Machine-learning estimates, not calculations

According to ML-r²SCAN+rVV10, the IrO2 (100)/Ni3P (110) interface has an ideal work of separation of 2.1 J m⁻². At the ML-r²SCAN+rVV10 level, the TaTe2 (20-1)/ZrW2 (100) interface shows an ideal work of separation of 2 J m⁻². According to ML-r²SCAN+rVV10, La(001) on Si3N4(0001) (β-silicon nitride structure) (remark: this method failed its lab check) has an ideal work of separation of 2.6 J m⁻². According to ML-r²SCAN+rVV10, the WC (10-10)/K3AuO (110) interface (remark: this method failed a lab check: work of separation) has an ideal work of separation of 0.8 J m⁻². According to ML-r²SCAN+rVV10, Ta(110) on Sr-ended SrSnO3(010) (orthorhombic perovskite structure) (remark: this method failed a lab check: a work of adhesion's change between two substrates) has an ideal work of separation of 1.6 J m⁻². According to ML-r²SCAN+rVV10, the Ti3Ge (110)/Pd3S (001) interface has an ideal work of separation of 3.5 J m⁻². At the ML-r²SCAN+rVV10 level, the YZn (100)/NiGe (001) interface shows an ideal work of separation of 3.1 J m⁻². At the ML-r²SCAN+rVV10 level, Pc Ag2ZnSiS4(010) on C2/c MgGeO3(110) shows an ideal work of separation of 0.5 J m⁻². According to ML-r²SCAN+rVV10, the Ir3Si (101)/ScSi (010) interface has an ideal work of separation of 3.9 J m⁻². At the ML-r²SCAN+rVV10 level, the PtTe (0001)/NbO (110) interface shows an ideal work of separation of 1 J m⁻². According to ML-r²SCAN+rVV10, Ibam SiS2(010) on R-3m NaN3(01-12) has an ideal work of separation of 0.2 J m⁻². At the ML-r²SCAN+rVV10 level, the K (100)/Ti5Te4 (110) interface shows an ideal work of separation of 0.5 J m⁻². According to ML-r²SCAN+rVV10, the Ni2Si (100)/Ca2Al2O5 (110) interface (remark: this method failed a lab check: work of separation) has an ideal work of separation of 1.4 J m⁻². According to ML-r²SCAN+rVV10, the Ni2Si (101)/cubic GeTe (111) interface (remark: this method failed a lab check: work of separation) has an ideal work of separation of 1.6 J m⁻². At the ML-r²SCAN+rVV10 level, the TiTe2 (0001)/Hf2S (0001) interface shows an ideal work of separation of 2 J m⁻². At the ML-r²SCAN+rVV10 level, the Mo3Ge (111)/CaSO4 (100) interface (remark: this method failed a lab check: work of separation) shows an ideal work of separation of 0.8 J m⁻². According to ML-r²SCAN+rVV10, the CaSb2O6 (10-12)/La2Hf2O7 (110) interface has an ideal work of separation of 1.2 J m⁻². At the ML-r²SCAN+rVV10 level, the Ti (0001)/Nb3Sn (111) interface shows an ideal work of separation of 4.2 J m⁻². According to ML-r²SCAN+rVV10, the LaZn (100)/MnPS3 (001) interface (remark: this method failed a lab check: work of separation) has an ideal work of separation of 2.1 J m⁻². According to ML-r²SCAN+rVV10, Pm-3m LuPd(110) on F-43m GaP(110) (remark: this method failed a lab check: work of separation) has an ideal work of separation of 1.9 J m⁻². At the ML-r²SCAN+rVV10 level, Fm-3m Pd(111) on P-3m1 Ni2In3(0001) shows an ideal work of separation of 3.2 J m⁻². According to ML-r²SCAN+rVV10, the Ba2ZrO4 (001)/MgAl2O4 (100) interface has an ideal work of separation of 1.5 J m⁻². At the ML-r²SCAN+rVV10 level, Y (0001) bonded to C-terminated antiperovskite-type Ti3AlC (001) (remark: this method has passed no lab check, and failed one on pairs that react) shows an ideal work of separation of 2.6 J m⁻². At the ML-r²SCAN+rVV10 level, the W2C (010)/PrHg (111) interface shows an ideal work of separation of 3.3 J m⁻².